ML estimates for real and hypothetical materials:

[ML-r²SCAN] orthorhombic Ca3Zn9In2 (Immm): ε″ (interband, 1.25 eV) = 37.4
[ML-r²SCAN] tetragonal Ti6MoRu (I4/mmm): ε″ (interband, 1.25 eV) = 29.1
[ML-r²SCAN] rhombohedral MnRh2Al4 (R-3m): ε″ (interband, 1.25 eV) = 25.5
[ML-r²SCAN] tetragonal Sr4Si6Pt7Au2 (I4mm): ε″ (interband, 1.25 eV) = 24.6
[ML-r²SCAN] cubic AgIrPdZn (F-43m): ε″ (interband, 1.25 eV) = 29.1
[ML-r²SCAN] orthorhombic Hf3Pt4Ga7 (Immm): ε″ (interband, 1.25 eV) = 28.8
[ML-r2SCAN+rVV10] tetragonal Ta9NbSeS3 (P4mm): ε″ (interband, 1.25 eV) = 34.2
[ML-r²SCAN] orthorhombic Pd2PtSn2 (Cmc21): ε″ (interband, 1.25 eV) = 27.2
[ML-r²SCAN] full-Heusler Co2MnAl: ε″ (interband, 1.25 eV) = 18.6
[ML-r²SCAN] PrSc2MgO (P4/mmm): ε″ (interband, 1.25 eV) = 22.6
[ML-r²SCAN] monoclinic Ta2Pd4Pt (C2/m): ε″ (interband, 1.25 eV) = 25.2
[ML-r²SCAN] tetragonal La2Ir4InSb3 (P-4m2): ε″ (interband, 1.25 eV) = 19.9